Machine-learning estimates, not calculations

Crystal & Method & Remark & Work of interfacial separation [J m⁻²] \\
\hline
I41/a CaZnF4(001) on Pa-3 FeS2(100) & surrogate r2SCAN+rVV10 & - & 1.23 \\
Pm-3m TiIr3(110) on Pm-3m Cu3Au(110) & surrogate r2SCAN+rVV10 & - & 4.95 \\
LiZn (100) on TaC (100) & surrogate r2SCAN+rVV10 & - & 2.22 \\
NbPd3 (101) on SrZn2P2 (0001) & surrogate r2SCAN+rVV10 & this method failed a lab check: work of separation & 3.01 \\